Surrogate-model predictions

When Im-3m K(110) on P6/mmm ScB2(10-11) is calculated with ML-r²SCAN+rVV10, the work of separation W$_{sep}$ is 0.93 J m⁻².
When α-Ga(100)/SiO$_2$(100) [P4$_3$2$_1$2] is calculated with ML-r²SCAN+rVV10 (remark: this method failed a lab check: work of separation), the work of separation W$_{sep}$ is 2.01 J m⁻².
We ran ML-r²SCAN+rVV10 on hexagonal NbAu$_2$(11$\bar{2}$0)/cubic perovskite SrMnO$_3$(100) (remark: this method failed a lab check: work of separation) and found that its work of separation W$_{sep}$ is 3.11 J m⁻².
We ran ML-r²SCAN+rVV10 on α-V$_3$S(110)/hexagonal PrBr$_3$(11$\bar{2}$0) (remark: this method failed a lab check: work of separation) and found that its work of separation W$_{sep}$ is 0.75 J m⁻².
We ran ML-r²SCAN+rVV10 on Fe2P-type Pd$_2$Si(11$\bar{2}$1)/monoclinic TaSb$_2$(20$\bar{1}$) and found that its work of separation W$_{sep}$ is 1.82 J m⁻².
We ran ML-r²SCAN+rVV10 on Fm-3m HfB12(110) on P63/mmc Ti(0001) and found that its work of separation W$_{sep}$ is 6.29 J m⁻².
When tetragonal AgAlS$_2$(110)/cubic CdF$_2$(111) is calculated with ML-r²SCAN+rVV10, the work of separation W$_{sep}$ is 0.97 J m⁻².
When tetragonal Nb$_{21}$S$_8$(100)/tetragonal HfSiS(001) is calculated with ML-r²SCAN+rVV10, the work of separation W$_{sep}$ is 1.93 J m⁻².
We ran ML-r²SCAN+rVV10 on tetragonal FePt(101)/α-V$_3$S(110) and found that its work of separation W$_{sep}$ is 3.66 J m⁻².
We ran ML-r²SCAN+rVV10 on oP$_{10}$-CrB$_4$(001)/hexagonal Ru(10$\bar{1}$1) and found that its work of separation W$_{sep}$ is 5.15 J m⁻².
When cubic Laves phase ScNi$_2$(111)/cubic CaSe(100) is calculated with ML-r²SCAN+rVV10 (remark: this method failed a lab check: work of separation), the work of separation W$_{sep}$ is 1.23 J m⁻².
We ran ML-r²SCAN+rVV10 on tetragonal Ti$_4$O$_5$(101)/hexagonal Nb$_3$Se$_4$(10$\bar{1}$0) and found that its work of separation W$_{sep}$ is 1.72 J m⁻².
When cubic CoSi$_2$(110)/rhombohedral Sb$_2$Te$_2$Se(0001) is calculated with ML-r²SCAN+rVV10 (remark: this method failed a lab check: work of separation), the work of separation W$_{sep}$ is 0.82 J m⁻².
When cubic Ba$_3$SnO(100)/rhombohedral LaCuO$_2$(01$\bar{1}$2) is calculated with ML-r²SCAN+rVV10 (remark: this method failed a lab check: work of separation), the work of separation W$_{sep}$ is 1.01 J m⁻².
When rhombohedral Bi(01$\bar{1}$2)/cubic CoAl(110) is calculated with ML-r²SCAN+rVV10, the work of separation W$_{sep}$ is 1.9 J m⁻².
We ran ML-r²SCAN+rVV10 on cubic HoTe(100)/hexagonal V$_2$AlC(0001) and found that its work of separation W$_{sep}$ is 2.35 J m⁻².
When P-3m1 CaZn2As2(0001) on P2/c ScTaO4(010) is calculated with ML-r²SCAN+rVV10, the work of separation W$_{sep}$ is 0.66 J m⁻².
We ran ML-r²SCAN+rVV10 on cubic NiMnSb(111)/cubic Ge(111) (remark: this method failed a lab check: work of separation) and found that its work of separation W$_{sep}$ is 2.78 J m⁻².
We ran ML-r²SCAN+rVV10 on trigonal IrGe$_4$(0001)/cubic ZnTe(110) (remark: this method failed a lab check: work of separation) and found that its work of separation W$_{sep}$ is 0.8 J m⁻².
When cubic CaO(100)/tetragonal NaMgAs(001) is calculated with ML-r²SCAN+rVV10, the work of separation W$_{sep}$ is 0.46 J m⁻².
When NaCl-type TbAs(100)/monoclinic CoGe(001) is calculated with ML-r²SCAN+rVV10, the work of separation W$_{sep}$ is 2.15 J m⁻².
We ran ML-r²SCAN+rVV10 on Pnnm RuSb2(010) on P2/c ZnWO4(110) and found that its work of separation W$_{sep}$ is 0.84 J m⁻².
We ran ML-r²SCAN+rVV10 on a TiAl(101)/BaSO$_4$(100) stack (remark: this method failed a lab check: a work of adhesion's change between two substrates) and found that its work of separation W$_{sep}$ is 0.85 J m⁻².
We ran ML-r²SCAN+rVV10 on hexagonal Hf$_3$Al$_3$C$_5$(0001)/hexagonal La(0001) and found that its work of separation W$_{sep}$ is 2.45 J m⁻².
When P-3m1 SrZn2As2(0001) on R3m MoS2(0001) is calculated with ML-r²SCAN+rVV10, the work of separation W$_{sep}$ is 0.36 J m⁻².
When tetragonal Ti$_3$Ge(110)/hexagonal CdSe(11$\bar{2}$0) is calculated with ML-r²SCAN+rVV10 (remark: this method failed a lab check: work of separation), the work of separation W$_{sep}$ is 1.65 J m⁻².
We ran ML-r²SCAN+rVV10 on cubic LaRu$_2$(100)/hexagonal Zr$_5$Al$_3$C(10$\bar{1}$0) and found that its work of separation W$_{sep}$ is 3.53 J m⁻².
When orthorhombic Cu$_3$Ge(100)/hexagonal MoTe$_2$(0001) is calculated with ML-r²SCAN+rVV10 (remark: this method failed a lab check: work of separation), the work of separation W$_{sep}$ is 0.71 J m⁻².
When Pm-3m SrMg(110) on Cmcm NaAlF4(010) is calculated with ML-r²SCAN+rVV10 (remark: this method failed a lab check: work of separation), the work of separation W$_{sep}$ is 0.32 J m⁻².
We ran ML-r²SCAN+rVV10 on rhombohedral Ni$_3$Se$_2$(01$\bar{1}$2)/tetragonal NbP(001) and found that its work of separation W$_{sep}$ is 2.77 J m⁻².
When tetragonal K$_2$HgO$_2$(110)/foordite SnNb$_2$O$_6$(100) is calculated with ML-r²SCAN+rVV10, the work of separation W$_{sep}$ is 0.46 J m⁻².
We ran ML-r²SCAN+rVV10 on I4/mcm CuAl2(110) on R-3m Sb(01-15) and found that its work of separation W$_{sep}$ is 1.05 J m⁻².